formula & space group & case & theory & remark & defect formation energy of the +2 charge state for EF at the valence band edge [eV] \\
\hline
WS2 & P63/mmc & Ni on W's site, in the growth that favours it most & ML-r²SCAN+rVV10 with HSE06 band edges & further charges may be stable & 3.7 \\
ScAsO4 & I41/amd, #141 & N-for-O substitution, at the chemical potential limit most favorable to the defect & ML-r²SCAN with HSE06 band edges & further charges may be stable & 0.4 \\
strontium tin oxide SrSnO3 & Pnma, #62 & O-site vacancy, at the chemical potential limit most favorable to the defect & ML-r²SCAN with HSE06 band edges & further charges may be stable & -3.8 \\
MgCa4Si2N6 & Fddd, #70 & Yb-for-Mg substitution, at the chemical potential limit most favorable to the defect & ML-r²SCAN with HSE06 band edges & further charges may be stable & -0.9 \\
Ga3O3(PO4) & R3m & Fe on Ga's site, in the growth that favours it most & ML-r²SCAN with HSE06 band edges & further charges may be stable & -2.0 \\
ZnCdGe2P4 & I-4, #82 & vanadium-for-Zn substitution, at the chemical potential limit most favorable to the defect & ML-r²SCAN with HSE06 band edges & further charges may be stable & 0.9 \\
Cu2MnSiSe3O & Cm & Se vacancy, in the growth that favours it most & ML-r²SCAN with HSE06 band edges & further charges may be stable & 1.4 \\
GaSr2SiP & P21/m, #11 & W-for-Ga substitution, at the chemical potential limit most favorable to the defect & ML-r²SCAN+rVV10 with HSE06 band edges & further charges may be stable & 2.6 \\
AgSbSeS & Cc, #9 & S-site vacancy, at the chemical potential limit most favorable to the defect & ML-r²SCAN+rVV10 with HSE06 band edges & further charges may be stable & 0.6 \\
Al2SbAs & P-4m2, #115 & As-site vacancy, at the chemical potential limit most favorable to the defect & ML-r²SCAN+rVV10 with HSE06 band edges & further charges may be stable & 2.6 \\
Hf3SiO8 & I-42m & N on O's site, in the growth that favours it most & ML-r²SCAN with HSE06 band edges & further charges may be stable & -1.1 \\
Bi2GeS4 & Pnma, #62 & Ge-site vacancy, at the chemical potential limit most favorable to the defect & ML-r²SCAN with HSE06 band edges & further charges may be stable & 0.5 \\
MgC2O4 & Pmna, #53 & C-site vacancy, at the chemical potential limit most favorable to the defect & ML-r²SCAN with HSE06 band edges & further charges may be stable & 2.2 \\
orthorhombic Zr2WO12P2 & - & N-for-O substitution, at the chemical potential limit most favorable to the defect & ML-r²SCAN with HSE06 band edges & further charges may be stable & 1.7 \\
Ni2C6P2O9 & P-43m, #215 & C-site vacancy, at the chemical potential limit most favorable to the defect & ML-r²SCAN with HSE06 band edges & further charges may be stable & 1.6 \\
Re2Se3S & P-1, #2 & S-site vacancy, at the chemical potential limit most favorable to the defect & ML-r²SCAN+rVV10 with HSE06 band edges & further charges may be stable & 2.2 \\
indium aluminum antimonide In3AlSb4 & P-43m, #215 & Sb antisite on the Al site, at the chemical potential limit most favorable to the defect & ML-r²SCAN+rVV10 with HSE06 band edges & further charges may be stable & 0.6 \\
lanthanum scandium oxide LaScO3 & Pnma, #62 & O self-interstitial, at the chemical potential limit most favorable to the defect & ML-r²SCAN with HSE06 band edges & further charges may be stable & 1.8 \\
lithium uranium oxide Li4UO5 & I4/m, #87 & U-site vacancy, at the chemical potential limit most favorable to the defect & ML-r²SCAN with HSE06 band edges & further charges may be stable & 4.6 \\
LuPSe4 & I41/amd, #141 & Se self-interstitial, at the chemical potential limit most favorable to the defect & ML-r²SCAN with HSE06 band edges & further charges may be stable & 0.4 \\
Sr3CoO3N3 & P63/m, #176 & O-site vacancy, at the chemical potential limit most favorable to the defect & ML-r²SCAN with HSE06 band edges & further charges may be stable & -0.3 \\
yttrium tantalum oxide YTa3O9 & Pnma, #62 & Y antisite on the Ta site, at the chemical potential limit most favorable to the defect & ML-r²SCAN with HSE06 band edges & further charges may be stable & 3.1 \\
calcium selenide CaSe & Fm-3m, #225 & Ba-for-Ca substitution, at the chemical potential limit most favorable to the defect & ML-r²SCAN with HSE06 band edges & further charges may be stable & 1.8 \\
cadmium zinc sulfide CdZnS2 & P-4m2, #115 & Zn-site vacancy, at the chemical potential limit most favorable to the defect & ML-r²SCAN+rVV10 with HSE06 band edges & further charges may be stable & 1.4 \\
Bi6Si3TeSe18 & P1 & Te on Si's site, in the growth that favours it most & ML-r²SCAN with HSE06 band edges & further charges may be stable & 0.1 \\
zinc cobalt selenide ZnCo2Se4 & Fd-3m, #227 & Co antisite on the Zn site, at the chemical potential limit most favorable to the defect & ML-r²SCAN with HSE06 band edges & further charges may be stable & 0.1 \\
Al2Li2Te3Se & C2, #5 & Se-site vacancy, at the chemical potential limit most favorable to the defect & ML-r²SCAN+rVV10 with HSE06 band edges & further charges may be stable & -0.2 \\
calcium indium selenide CaIn2Se4 & Fd-3m, #227 & Se self-interstitial, at the chemical potential limit most favorable to the defect & ML-r²SCAN with HSE06 band edges & further charges may be stable & -0.3 \\
magnesium terbium selenide MgTb2Se4 & Fd-3m, #227 & Se self-interstitial, at the chemical potential limit most favorable to the defect & ML-r²SCAN with HSE06 band edges & further charges may be stable & 0.6 \\
barium indium oxide Ba8In8O19 & Cm, #8 & N-for-O substitution, at the chemical potential limit most favorable to the defect & ML-r²SCAN with HSE06 band edges & further charges may be stable & 1.6 \\
TiZr2GeO8 & I-42m, #121 & Mg-for-Ge substitution, at the chemical potential limit most favorable to the defect & ML-r²SCAN with HSE06 band edges & further charges may be stable & 2.4 \\
sodium tantalum niobium oxide Na4TaNb3O12 & R3, #146 & Na antisite on the Ta site, at the chemical potential limit most favorable to the defect & ML-r²SCAN with HSE06 band edges & further charges may be stable & 3.1 \\